# Estimates from a network trained on simulations for known or invented materials (not simulated directly)

Within ML-r²SCAN, against HSE06's band edges, the point defect Sb_S in Ag2Al2Se3S in #5 is found to have a depth ΔE of the deepest defect level from the closer of Ec and Ev of 1.1 eV.
Within ML-r²SCAN, against HSE06's band edges, the point defect P_S in ordered Ge0.5Si0.5S2 in #82 is found to have a depth ΔE of the deepest defect level from the closer of Ec and Ev of 1.6 eV.
Within ML-r²SCAN+rVV10, against HSE06's band edges, the point defect H_i in Sn3O2I2 in #62 is found to have a depth ΔE of the deepest defect level from the closer of Ec and Ev of 0.8 eV.
Within ML-r²SCAN, against HSE06's band edges, interstitial In in Sr2TiO4 in I4/mmm is found to have a depth ΔE of the deepest defect level from the closer of Ec and Ev of 0.6 eV.